## Sn3W2O7F10 (space group P-3)
ML-r²SCAN+rVV10 results
phonon band centre: 345 cm⁻¹